Machine-learning estimates, not calculations

compound & case & functional & remark & result \\
\hline
α-Al2O3 & Ag_Al-Si_Al pair & ML-estimated HSE06 & shallow levels aren't counted & depth of the -1/-3 level below the CBM 0.48 eV \\
monoclinic HfO2 & complex of C replacing a Hf atom and F on the O site & surrogate HSE06 & - & binding energy (positive if they attract) (C_Hf(+1) + F_O(+1) → C_Hf–F_O(+2)) 0.55 eV \\
SiC & Ru_int [+4], 4H & ML-estimated r2SCAN & - & diffusion barrier 3.02 eV \\
c-Si & 1NN complex of one Bi atom in place of a host Si atom with the Mg-on-Si substitution & ML-estimated HSE06 & - & binding energy for E_F pinned at mid-gap 1.27 eV \\